Calculated results with some random noise added

Crystal; Symmetry; Case; Method; Remark; Result
low quartz (silicon dioxide); -; aluminum at the silicon position paired with carbon at the oxygen position; approximate HSE06; "Al_Si–C_O(0) has rearranged away from the named sites; Al_Si–C_O(-1) is lower with its parts further apart"; acceptor ionization energy (0/-1) 3.5 eV
monoclinic HfO2; P21/c; Lu on Hf's site next to N on O's site; approximate HSE06; the host may rearrange around Lu_Hf–N_O(+1); trap level E_t − E_v (+1/-2) 1.9 eV